copper indium diselenide (I-42d), Se-site C (C_Se), in the growth regime where the defect forms most readily by ML-r2SCAN with HSE06 band edges (remark: further charges may be stable) → formation energy (E_F = E_g/2) 3.86 eV